Machine-learning estimates, not calculations

## P4/mmm TaRu(101) on Fm-3m TbTe(100)
ML-predicted r²SCAN+rVV10 results
work of separation: 2.03 J/m²